# Learned estimates of DFT results for materials that may not exist (not calculations)

| Compound | Space group | Functional | Formation energy [eV atom⁻¹] |
|---|---|---|---|
| Ga3Te2 | No. 122 | ML-DFT-r2SCAN | -0.15 |